Estimated by a model fitted to DFT

{"formula": "Pnma TiB(001) on I4/mmm CaO2(001)", "xc": "estimated r2SCAN+rVV10", "remark": "this method failed a lab check: work of separation", "work of separation [J/m²]": 7.71}
{"formula": "B27-TiB (101)/orthorhombic V3B4 (001) interface", "xc": "estimated r2SCAN+rVV10", "work of separation [J/m²]": 4.77}
{"formula": "Fd-3m LaNi2(110) on Pca21 HfO2(110)", "xc": "estimated r2SCAN+rVV10", "remark": "this method failed a lab check: work of separation", "work of separation [J/m²]": 2.23}
{"formula": "Im-3m Fe(110) on P63/mmc Sr(10-10)", "xc": "estimated r2SCAN+rVV10", "work of separation [J/m²]": 2.31}